Surrogate-model predictions for known or invented materials:

Within ML-BEEF-vdW, on RPBE's structures, the (11-20) surface of BaBSb2PbO (space group P-6m2) is found to have an adsorption energy ΔE_N calculated with the BEEF-vdW functional of 0.52 eV. Within ML-RPBE, Y3Si (120) (space group P42/n) is found to have an E_ad of N using RPBE of -2.78 eV. Within ML-BEEF-vdW, on RPBE's structures, the (11-23) surface of HfTiB2 (space group R-3m) is found to have an adsorption energy ΔE_O calculated with the BEEF-vdW functional of -2.94 eV. The (-111) surface of Rb3Nd3Mn2NiW3O18 (space group P1) was studied in an ML model of the study of adsorption in HSE06+D4 (starting from r2SCAN's structures), where its F* adsorption energy ΔE_ads (hybrid DFT, HSE06+D4) equals -1.00 eV. Within ML-r²SCAN, the (130) surface of V3Ge2 (space group Cmcm) is found to have a F adsorption energy (r2SCAN) of -1.81 eV. Within ML-r²SCAN, the (114) surface of BaMg9Cd2 (space group I41/amd) is found to have an energy of adsorption of NH3 (r²SCAN meta-GGA) of -0.89 eV. Within ML-r²SCAN, the (010) surface of HgBeS2 (space group Cm) is found to have an energy of adsorption of CO (r²SCAN meta-GGA) of -0.55 eV. Within ML-RPBE, SnCoS (100) (space group P213) is found to have an E_ad of H using RPBE of 0.04 eV. The (100) surface of Zr7Se10 (space group Cc) was studied in an ML model of the study of adsorption in HSE06+D4 (starting from r2SCAN's structures), where its H* adsorption energy ΔE_ads (hybrid DFT, HSE06+D4) equals -0.37 eV. Within ML-RPBE, the (112) surface of Mg4In2Ga (space group Immm) is found to have an E_ad of O using RPBE of -1.37 eV. Within an ML model of the study of adsorption in HSE06 (starting from r2SCAN's structures), the (011) facet of LiNbO3 (lithium niobate) (space group Pnma) is found to have a CO adsorption energy (HSE06) of -0.20 eV. NdHf2InB6 (021) (space group Cmmm) was studied in ML-r²SCAN, where its O adsorption energy (r2SCAN) equals -2.37 eV.